Predictions of a model fitted to DFT for possibly hypothetical materials:

## AgAlSe2(101) (I-42d)/CoSb3(110) (Im-3) heterostructure
ML-r²SCAN+rVV10 with HSE06 band edges results
conduction band discontinuity ΔEc (positive if higher in AgAlSe2): 0.40 eV

## PbSe(110) (Fm-3m)/MgF2(100) (P42/mnm) heterostructure, fit 2
ML-r²SCAN+rVV10 with HSE06 band edges results
conduction band discontinuity ΔEc (positive if higher in PbSe): -2.97 eV

## OsSb2(110) (Pnnm)/La2Hf2O7(110) (Fd-3m) heterostructure
ML-r²SCAN+rVV10 with HSE06 band edges results
conduction band discontinuity ΔEc (positive if higher in OsSb2): -2.59 eV

## Pna21 CdP2(100) on I41/amd TiO2(112), fit 2
ML-r²SCAN+rVV10 with HSE06 band edges results
conduction band discontinuity ΔEc (positive if higher in CdP2): 1.37 eV

## NaBr(100) (Fm-3m)/SrTiO3(010) (Pnma) heterostructure
ML-r²SCAN+rVV10 with HSE06 band edges results
conduction band discontinuity ΔEc (positive if higher in NaBr): 2.59 eV

## BaCO3(001) (Pnma)/6H SiC(0001)B heterostructure
ML-r²SCAN+rVV10 with HSE06 band edges results
conduction band discontinuity ΔEc (positive if higher in BaCO3): -0.41 eV

## GaN(110) (F-43m)/MoSe2(0001) (P63/mmc) heterostructure, fit 2
ML-r²SCAN+rVV10 with HSE06 band edges results
conduction band discontinuity ΔEc (positive if higher in GaN): 0.65 eV

## Cmcm BaPdS2(110) on I-42d ZnCN2(110)
ML-r²SCAN+rVV10 with HSE06 band edges results
conduction band discontinuity ΔEc (positive if higher in BaPdS2): -1.99 eV

## Ba4Ta2O9(0001) (P63/m)/GaS(0001) (P63/mmc) heterostructure
ML-r²SCAN+rVV10 with HSE06 band edges results
conduction band discontinuity ΔEc (positive if higher in Ba4Ta2O9): 4.48 eV

## SrF2(110) (Fm-3m)/BeS(100) (F-43m) heterostructure
ML-r²SCAN+rVV10 with HSE06 band edges results
conduction band discontinuity ΔEc (positive if higher in SrF2): 0.26 eV

## CdSnP2(110) (I-42d)/SrBi2O4(100) (C2/m) heterostructure
ML-r²SCAN+rVV10 with HSE06 band edges results
conduction band discontinuity ΔEc (positive if higher in CdSnP2): -0.76 eV

## Ge4As2Te7(0001) (R-3m)/Lu2O3(110) (Ia-3) heterostructure
ML-r²SCAN+rVV10 with HSE06 band edges results
conduction band discontinuity ΔEc (positive if higher in Ge4As2Te7): -3.65 eV